Surrogate-model predictions

wurtzite ZnO, interstitial F in the first coordination shell of Ag occupying one Zn site by estimated HSE06 -> binding energy for Ag_Zn(0) + F_i(-1) → Ag_Zn–F_i(-1) 0.55 eV
cubic Y2O3 [Ia-3], Zr on Y's site next to interstitial Y by ML-estimated HSE06 -> binding energy when E_F lies at the conduction band's bottom 0.95 eV
zinc-blende GaAs, first-neighbour pair formed by one Si atom in place of a host As atom and the F_As substitutional defect by ML-estimated HSE06 -> binding energy (positive if they attract) (Fermi level at the valence band's top) 0.65 eV
BN [F-43m], first-neighbour pair formed by C substituting for B and Ga occupying one B site by ML-predicted HSE06 -> binding energy of the pair in charge state +1 0.17 eV
wurtzite GaN, 1NN complex of the F-on-N substitution with Ga occupying one N site by ML-estimated HSE06 -> defect-pair binding energy for F_N(+2) + Ga_N(+4) → F_N–Ga_N(+6) -2.27 eV
β-Ga2O3, C on O's site next to interstitial O by ML-HSE06 -> binding energy of the pair in charge state -2 1.03 eV
monoclinic HfO2, F_O-P_O pair by surrogate HSE06 -> complex binding energy for total charge 0 0.52 eV
silicon, substitutional Sb on the Si site as a nearest neighbour of one Li atom in an interstitial position by estimated HSE06 -> energy lowering upon pairing, Sb_Si(+1) + Li_i(+1) + 2 e⁻ → Sb_Si–Li_i(0) -0.1 eV
β-Si3N4, single S atom replacing N with the Sn_Si substitutional defect as its nearest neighbour by ML-predicted HSE06 -> pair binding energy (S_N(+1) + Sn_Si(0) → S_N–Sn_Si(+1)) 0.06 eV
diamond-cubic Ge [Fd-3m], Be_i interstitial beside substitutional N on the Ge sublattice by estimated HSE06 -> association energy for N_Ge(-1) + Be_i(0) → N_Ge–Be_i(-1) 1.87 eV
InGaZnO4 [P2/m], Ta_Zn substitution paired with a missing Ga atom, an ordered alloy by ML-predicted HSE06 -> neutral complex dissociation energy 6.63 eV
zinc-blende GaSb, substitutional C on the Sb site as a nearest neighbour of a single C atom replacing Ga by ML-estimated HSE06 -> binding energy of the 0 complex 0.03 eV
α-quartz SiO2 [P3221], C_i defect as a nearest neighbour of one Mg atom in place of a host Si atom by ML-HSE06 -> binding energy (positive if they attract) (Mg_Si(0) + C_i(+1) → Mg_Si–C_i(+1)) 4.82 eV
3C-SiC, N substituting for C and an interstitial K atom on neighbouring sites by surrogate HSE06 -> complex binding energy for total charge +2 -0.51 eV
alpha-Al2O3, Ga replacing an Al atom paired with Sc replacing an Al atom by surrogate HSE06 -> binding energy (positive if they attract) (between neutral defects) 0.04 eV
monoclinic ZrO2, carbon at an oxygen site next to interstitial oxygen by ML-estimated HSE06 -> binding energy (positive if they attract) (C_O(-2) + O_i(-2) → C_O–O_i(-4)) -0.59 eV
diamond, Se on C's site next to interstitial H by estimated HSE06 -> binding energy, neutral complex from neutral partners 1.9 eV
hexagonal La2O3, Hf_La-Sc_La complex by estimated HSE06 -> binding energy (positive if they attract) (Hf_La(-1) + Sc_La(0) → Hf_La–Sc_La(-1)) 0.3 eV
CuAu-I ordered InGaAs2 [P-4m2], empty Ga lattice site in the first coordination shell of the Cd-on-Ga substitution, an ordered alloy by ML-predicted HSE06 -> binding energy (positive if they attract) (Cd_Ga(-1) + v_Ga(-1) → Cd_Ga–v_Ga(-2)) 0.04 eV
bulk 2H-MoS2, F_S-Sn_Mo complex by estimated HSE06 -> binding energy (positive if they attract) (between neutral defects) 1.48 eV
hexagonal GeO2, W substituting for Ge with Mg on the Ge sublattice as its nearest neighbour by ML-estimated HSE06 -> binding energy (positive if they attract) (Mg_Ge(0) + W_Ge(+2) → Mg_Ge–W_Ge(+2)) 1.03 eV
zinc-blende InP [F-43m], Ag occupying one In site immediately neighbouring a vacant P site by ML-HSE06 -> binding energy for E_F pinned at the valence band's top 1.42 eV
zinc-blende GaP, Si on P's site next to interstitial Be by surrogate HSE06 -> binding energy for E_F pinned at mid-gap 1.14 eV
zinc-blende AlAs [F-43m], C atom occupying an As site next to S at an As site by surrogate HSE06 -> energy released by the reaction C_As(-1) + S_As(+1) → C_As–S_As(0) 0.36 eV
hafnon, HfSiO4, Zn at a site normally held by Hf and one P atom in place of a host Si atom side by side by ML-HSE06 -> stabilization energy of the pair in P_Si(+1) + Zn_Hf(0) → P_Si–Zn_Hf(+1) 0.36 eV
2H-WSe2, nearest-neighbor pair of Sc on the W site and B on the W site by ML-estimated HSE06 -> binding energy (positive if they attract) (between neutral defects) 1.12 eV
rhombohedral perovskite LaAlO3, In-on-La substitution as a nearest neighbour of the Na_Al substitutional defect by surrogate HSE06 -> binding energy of the neutral pair 0.75 eV
rutile SnO2, complex of C on the O site and substitutional Fe on the Sn sublattice by ML-estimated HSE06 -> pair binding energy at total charge +6 1.15 eV
HfZrO4 [Pc], Li in place of one Zr atom paired with the O vacancy, an ordered alloy by ML-HSE06 -> binding energy of the pair in charge state +2 1.28 eV
C-type Sc2O3, B on Sc's site next to interstitial K by ML-estimated HSE06 -> complex binding energy, B_Sc(-2) + K_i(+1) → B_Sc–K_i(-1) 1.6 eV
wurtzite AlN [P63mc], substitutional Ge on the Al site immediately neighbouring As on the N sublattice by surrogate HSE06 -> complex binding energy, As_N(0) + Ge_Al(-1) → As_N–Ge_Al(-1) 0.9 eV